Machine-learning estimates, not calculations

With ML-predicted r2SCAN+rVV10, we obtain for Y(0001) on TiB(101) (FeB structure) (remark: this method has passed no lab check, and failed one on pairs that react) a work of separation of 3.28 J m⁻².
With ML-predicted r2SCAN+rVV10, we obtain for NaYS₂(0001) deposited on BaTiSi₃O₉(0001) a work of separation of 0.9 J m⁻².
Calculations on Re(0001) deposited on PbI₂(0001) [4H polytype] with ML-predicted r2SCAN+rVV10 (remark: this method failed a lab check: work of separation) yield a work of separation of 0.46 J m⁻².
Calculations on B₁₃C₂(011̄5) deposited on Ag(100) with ML-predicted r2SCAN+rVV10 yield a work of separation of 2.05 J m⁻².
With ML-predicted r2SCAN+rVV10, we obtain for ilmenite-type CaSnO₃(011̄2) deposited on InN(112̄0) a work of separation of 2.31 J m⁻².
With ML-predicted r2SCAN+rVV10, we obtain for Pnnm CrB4(101) on Pm-3m LuMg(110) a work of separation of 3.33 J m⁻².
With ML-predicted r2SCAN+rVV10, we obtain for PdCoO₂(0001) deposited on ZnSnF₆(112̄0) (remark: this method failed a lab check: work of separation) a work of separation of 1.67 J m⁻².
With ML-predicted r2SCAN+rVV10, we obtain for Ru(101̄1) deposited on Ta(100) a work of separation of 5.27 J m⁻².
Calculations on RuAl(110) deposited on PbTi₃O₇(100) with ML-predicted r2SCAN+rVV10 (remark: this method failed a lab check: work of separation) yield a work of separation of 1.09 J m⁻².
With ML-predicted r2SCAN+rVV10, we obtain for β-W(100) deposited on BaS(100) (remark: this method failed a lab check: work of separation) a work of separation of 1.35 J m⁻².
With ML-predicted r2SCAN+rVV10, we obtain for HgPo(110) deposited on Ti₂C(100) a work of separation of 2.17 J m⁻².
With ML-predicted r2SCAN+rVV10, we obtain for TiGe₂(010) deposited on AlSb(111)A (remark: this method failed a lab check: work of separation) a work of separation of 1.29 J m⁻².
With ML-predicted r2SCAN+rVV10, we obtain for Cu(001) on AlN(10−10) (wurtzite structure) (remark: this method failed its lab check) a work of separation of 2.24 J m⁻².
With ML-predicted r2SCAN+rVV10, we obtain for TiAl(101) deposited on AgScO₂(011̄2) (remark: this method failed a lab check: work of separation) a work of separation of 2.56 J m⁻².
Calculations on SiGe(110) deposited on ZrOS(100) with ML-predicted r2SCAN+rVV10 yield a work of separation of 1.6 J m⁻².
Calculations on the LiF(001)–Au(001) interface with ML-predicted r2SCAN+rVV10 (remark: this method failed a lab check: a work of adhesion's change between two substrates) yield a work of separation of 0.46 J m⁻².
With ML-predicted r2SCAN+rVV10, we obtain for YNi₂(111) deposited on ZrB₁₂(111) a work of separation of 5.6 J m⁻².
With ML-predicted r2SCAN+rVV10, we obtain for hexagonal MoTe₂(0001) deposited on SrSi₆N₈(110) a work of separation of 0.35 J m⁻².
Calculations on Ti₂N(110) deposited on PtSn₂(111) with ML-predicted r2SCAN+rVV10 yield a work of separation of 2.83 J m⁻².
Calculations on Pnma Cr3C2(100) on P4/nmm NdOBr(001) with ML-predicted r2SCAN+rVV10 (remark: this method failed a lab check: work of separation) yield a work of separation of 0.69 J m⁻².
Calculations on Nb₂B₃(010) deposited on Mg₂Sn(110) with ML-predicted r2SCAN+rVV10 (remark: this method failed a lab check: work of separation) yield a work of separation of 2.31 J m⁻².
With ML-predicted r2SCAN+rVV10, we obtain for ScSe(100) deposited on YGe(001) a work of separation of 1 J m⁻².
With ML-predicted r2SCAN+rVV10, we obtain for ZrB₂(112̄0) deposited on TiO₂(112) [I4₁/amd] (remark: this method failed a lab check: work of separation) a work of separation of 1.73 J m⁻².
With ML-predicted r2SCAN+rVV10, we obtain for hexagonal Co(101̄0) deposited on Hf₂Te(001) a work of separation of 2.09 J m⁻².
With ML-predicted r2SCAN+rVV10, we obtain for Re(0001) deposited on Al(110) a work of separation of 3.64 J m⁻².
Calculations on C2/m Sr2Ru3O10(10-1) on I4/mmm Ba2HfS4(001) with ML-predicted r2SCAN+rVV10 (remark: this method failed a lab check: work of separation) yield a work of separation of 0.83 J m⁻².
With ML-predicted r2SCAN+rVV10, we obtain for Pt(100) deposited on Pt₂Si(101) a work of separation of 3.43 J m⁻².
With ML-predicted r2SCAN+rVV10, we obtain for BaCu₂Se₂(001) deposited on RbHoO₂(101̄4) a work of separation of 0.94 J m⁻².
Calculations on C2/m Nb6C5(11-1) on Pbcn W2C(010) with ML-predicted r2SCAN+rVV10 yield a work of separation of 4.82 J m⁻².
Calculations on GaSb(111)B deposited on ZnTe(111)A with ML-predicted r2SCAN+rVV10 yield a work of separation of 1.64 J m⁻².
Calculations on Ni₅Ge₃(110) deposited on Pd₂Si(101̄0) with ML-predicted r2SCAN+rVV10 yield a work of separation of 3.31 J m⁻².
With ML-predicted r2SCAN+rVV10, we obtain for Ti₃Al(0001) deposited on AcOCl(001) (remark: this method failed a lab check: work of separation) a work of separation of 0.75 J m⁻².